Machine-learning estimates, not calculations

monoclinic HfO2 (P21/c), Be on Hf's site next to In on Hf's site; estimated HSE06 (remark: shallow levels aren't counted); (2+/+) defect level above the top of the valence band 0.26 eV
4H-SiC (P6_3mc), Sr-Be pair (Sr(Si)–Be(C)); ML-predicted HSE06 (remark: shallow levels aren't counted); (-/2-) defect level above the top of the valence band 2.02 eV